Approximate values from a learned model for known or invented materials (not first-principles results)

Pb(111)/rhombohedral perovskite-type LaAlO$_3$(11$\bar{2}$0) interface
functional: ML-r²SCAN+rVV10 with HSE06 band edges
n-type Schottky barrier height: 1.4 eV